Surrogate-model predictions

{"compound": "P4/nmm TaMoN(001) on Fm-3m HfO2(111)", "method": "estimated r2SCAN+rVV10", "remark": "this method failed a lab check: work of separation", "work of separation [J/m²]": 1.7}